{"compound": "cubic LaP(100) with a hexagonal Hf(101̄0) overlayer", "method": "ML-r2SCAN+rVV10 with HSE06 band edges", "remark": "this method failed a lab check", "ΦBp [eV]": 0.55}